Estimates, from a fitted model

# ML-estimated fundamental band gap [electron volts]; ML-estimated fusion temperature [K]; ML-estimated elastic modulus E [GPa]; ML-estimated formation enthalpy [eV per atom]
Ba2Ni0.94Zn0.06WO6 (space group Fm-3m, no. 225) 3.24 2200 188 -2.6
GaN0.5P0.5 2.08 1700 188 -0.51
Ag3As0.93Bi0.07S3 1.99 750 20.5 -0.17
LiTa0.6Nb0.4S2O9 3.67 920 58 -2.0
Na0.85LaZr0.15Te3 0.65 1200 38.1 -1.3
K0.8Rb0.2CaF3 (space group Pm-3m) 10.79 1300 67 -3.7
SnI 1.23 580 24.2 -0.37
AsSe0.92Te0.08I 1.66 590 25.9 -0.14